According to ML-r2SCAN meta-GGA, a crystalline Zr gate electrode on HfSiO4, with 4.5 O/nm² at the interface (remark: a learned potential made the glass; this method failed a lab check) has a Φ_m,eff of 3.92 eV.
According to ML-r2SCAN+rVV10 with HSE06 band edges, P63/mmc Nb2AlC(0001) on P-1 Mg2V2O7(001) (remark: this method failed a lab check) has a Schottky barrier height for electrons of 0.44 eV.
At the ML-r2SCAN meta-GGA level, HfSi on GaN(10-10) shows an interfacial energy of 0.95 J m-2.
According to ML-r2SCAN meta-GGA, a (102)-oriented surface of Y8Ge5Bi (I-4, #82) has a work function φ of 3.35 eV.
At the ML-r2SCAN meta-GGA level, SnZn3Ta2 (P6_3/mmc, #194) shows a shear modulus μ of 90 GPa.
According to ML-r2SCAN meta-GGA, Al2Zn5In3Pt10 (I4/mmm) (remark: without LO-TO splitting) has a highest phonon wavenumber at q = 0 (without LO–TO splitting) of 299 cm⁻¹.
At the ML-r2SCAN meta-GGA level, ZnLi2Te2 (P3m1, #156) shows a static dielectric constant κ of 11.5.
According to an ML model of a dielectric-dependent hybrid + SOC, a Ba0.5Pb0.5Hf0.25Ge0.75O3/LaYO3 heterostructure, strained to SrTiO3 (001) (remark: this method failed a lab check) has a band offset CBM(second layer) − CBM(first layer) of 3.17 eV.
According to ML-r2SCAN+rVV10 with HSE06 band edges, P6_3/mmc Er(0001) deposited on R-3m RbSmO2(10-14) (remark: this method failed a lab check; 4f levels left out) has a Schottky barrier height for electrons of 0.52 eV.
At the ML-r2SCAN+rVV10 level, the (100) surface of As4Te3S3 (Cm) shows a valence band maximum below the vacuum level of 5.21 eV.
At the ML-r2SCAN meta-GGA level, paired Sc-on-Ta and Ta-on-Sc antisites in TaScO4 (Pbcn, #60) (charge: 0) shows an antisite pair formation energy (nearby sites) of 1.06 eV.
According to ML-r2SCAN meta-GGA, amorphous Al50Si45Ti5 oxide (remark: a learned potential made the glass) has a formation energy per atom of -3.01 eV atom⁻¹.